A fitted model's guesses for possibly hypothetical materials (not first-principles results).

With ML-r2SCAN, we obtain for U3Ni3Sb4 (space group #5) a compression modulus of 93 GPa.